Estimates for ideal, clean interfaces

When a Sm₂O₂S(01-11) [P-3m1]/Li₃N(10-10) [P6/mmm] stack is calculated with ML-estimated r²SCAN+rVV10, the work of separation is 0.91 J/m².
We ran ML-estimated r²SCAN+rVV10 on a CoAl(110) [Pm-3m]/LaZn(100) [Pm-3m] stack and found that its work of separation is 2.86 J/m².
We ran ML-estimated r²SCAN+rVV10 on an Er(0001) [P6₃/mmc]/CuTe(001) [Pmmn] stack and found that its work of separation is 2.23 J/m².
When an Al(111) [Fm-3m]/KSmS₂(10-14) [R-3m] stack is calculated with ML-estimated r²SCAN+rVV10 (remark: this method failed a lab check: work of separation), the work of separation is 0.66 J/m².
When a SnO₂(100) [P4₂/mnm]/Ba₂PCl(10-14) [R-3m] stack is calculated with ML-estimated r²SCAN+rVV10, the work of separation is 1.24 J/m².
When P63/mmc Ti2GaN(0001) on P-6m2 NbN(10-12) is calculated with ML-estimated r²SCAN+rVV10, the work of separation is 4.81 J/m².
We ran ML-estimated r²SCAN+rVV10 on Ti(0001) on top of SrMoO₃(110) (cubic perovskite type) (remark: this method has passed no lab check, and failed one on pairs that react) and found that its work of separation is 3.67 J/m².
We ran ML-estimated r²SCAN+rVV10 on a TiB₂(10-11) [P6/mmm]/MnSb(10-10) [P6₃/mmc] stack and found that its work of separation is 2.19 J/m².
When a Pt₂Si(112) [I4/mmm]/Cu₃TaSe₄(100) [P-43m] stack is calculated with ML-estimated r²SCAN+rVV10 (remark: this method failed a lab check: work of separation), the work of separation is 0.95 J/m².
We ran ML-estimated r²SCAN+rVV10 on a Te(10-10) [P3₁21]/PrOBr(001) [P4/nmm] stack and found that its work of separation is 0.22 J/m².
We ran ML-estimated r²SCAN+rVV10 on a La(111) [Fm-3m]/Al(100) [Fm-3m] stack and found that its work of separation is 2.27 J/m².
We ran ML-estimated r²SCAN+rVV10 on a Nb₃Au(110) [Pm-3n]/La₂Zr₂O₇(110) [Fd-3m] stack (remark: this method failed a lab check: work of separation) and found that its work of separation is 1.59 J/m².
When Pm-3m TmTl(110) on P42/nmc ZrO2(001) is calculated with ML-estimated r²SCAN+rVV10 (remark: this method failed a lab check: work of separation), the work of separation is 1.88 J/m².
When a Bi(0001) [R-3m]/AlP(111)A [F-43m] stack is calculated with ML-estimated r²SCAN+rVV10 (remark: this method failed a lab check: work of separation), the work of separation is 0.68 J/m².
We ran ML-estimated r²SCAN+rVV10 on P-3m1 Tm2O2S(01-11) on R-3m KLaO2(10-14) and found that its work of separation is 0.95 J/m².
We ran ML-estimated r²SCAN+rVV10 on a ZrGe(110) [Pnma]/SiS₂(010) [Ibam] stack (remark: this method failed a lab check: work of separation) and found that its work of separation is 0.5 J/m².
When an Al(100) [Fm-3m]/MnAs(10-11) [P6₃/mmc] stack is calculated with ML-estimated r²SCAN+rVV10, the work of separation is 1.9 J/m².
We ran ML-estimated r²SCAN+rVV10 on a ZrGe₂(021) [Cmcm]/HfRu(110) [Pm-3m] stack and found that its work of separation is 3.13 J/m².
When a Nb₃Ge(100) [Pm-3n]/SmSF(001) [P4/nmm] stack is calculated with ML-estimated r²SCAN+rVV10 (remark: this method failed a lab check: work of separation), the work of separation is 2.02 J/m².
When a TiC(100) [Fm-3m]/MnSb(10-10) [P6₃/mmc] stack is calculated with ML-estimated r²SCAN+rVV10, the work of separation is 1.3 J/m².
We ran ML-estimated r²SCAN+rVV10 on a PtGe(001) [Pnma]/C(110) [Fd-3m] stack (remark: this method failed a lab check: work of separation) and found that its work of separation is 2.88 J/m².
We ran ML-estimated r²SCAN+rVV10 on a Mo(110) [Im-3m]/ScTe(10-10) [P6₃/mmc] stack and found that its work of separation is 1.51 J/m².
We ran ML-estimated r²SCAN+rVV10 on an InTe(100) [Fm-3m]/Rb₂PtCl₆(100) [Fm-3m] stack (remark: this method failed a lab check: work of separation) and found that its work of separation is 0.19 J/m².
We ran ML-estimated r²SCAN+rVV10 on a GaGeTe(0001) [R-3m]/Cs₂O(0001) [R-3m] stack and found that its work of separation is 0.31 J/m².